Surrogate-model predictions

{"compound": "Cr(110) bonded to ThO₂(111)", "method": "estimated r2SCAN+rVV10", "remark": "this method failed a lab check: a work of adhesion's change between two substrates", "work of separation [J/m²]": 1.75}
{"compound": "CaPtO₃(001)/YOF(0001) junction", "method": "estimated r2SCAN+rVV10", "work of separation [J/m²]": 0.66}
{"compound": "Pm-3m KZnF3(100) on R-3m CuAlO2(01-12)", "method": "estimated r2SCAN+rVV10", "work of separation [J/m²]": 1.56}
{"compound": "Ir(111) on SiO2(110) (rutile structure)", "method": "estimated r2SCAN+rVV10", "remark": "this method failed a lab check: a work of adhesion's change between two substrates", "work of separation [J/m²]": 0.82}